Crystal & Functional & Remark & Schottky barrier to the conduction band [eV] \\
\hline
SnP3 on Ge(111) & ML-r2SCAN with HSE06 band edges & this method failed a lab check & 0.42 \\